Rough figures, taken from calculations and perturbed at random

With approximate HSE06, we obtain for the Mg_Hf–Ta_Hf center in polar orthorhombic HfO2 (space group Pca21, #29) (remark: the host may rearrange around Mg_Hf–Ta_Hf(+1); the host may rearrange around Mg_Hf(0)) a binding energy (positive if they attract) (Mg_Hf(0) + Ta_Hf(+1) → Mg_Hf–Ta_Hf(+1)) of 0.54 eV. Calculations on the C_N–Y_Al center in wurtzite AlN (space group P63mc, #186) with approximate HSE06 yield a binding energy (positive if they attract) (C_N(0) + Y_Al(0) → C_N–Y_Al(0)) of 0.2 eV.